Output of a DFT surrogate for known or invented materials.

We ran ML-r2SCAN+D3 on glassy Ge–Te–Se (28 at.% Ge, 52 at.% Te and 20 at.% Se) (remark: a learned potential made the glass) and found that its formation energy per atom (ΔEf) is 0.00 eV per atom.
When glassy Si–B–Se (6 at.% Si, 50 at.% B and 44 at.% Se) is calculated with ML-r2SCAN+D3 (remark: a learned potential made the glass), the formation energy per atom (ΔEf) is -0.64 eV per atom.
When glassy Ga–Sb–Se (23 at.% Ga, 27 at.% Sb and 50 at.% Se) is calculated with ML-r2SCAN+D3 (remark: a learned potential made the glass), the formation energy per atom (ΔEf) is -0.38 eV per atom.
We ran ML-r2SCAN on glassy silicon aluminum magnesium titanium oxide (Al/(Si+Al+Mg+Ti) = 0.27, Mg/(Si+Al+Mg+Ti) = 0.22, Ti/(Si+Al+Mg+Ti) = 0.12) (remark: a learned potential made the glass) and found that its formation energy per atom (ΔEf) is -3.01 eV per atom.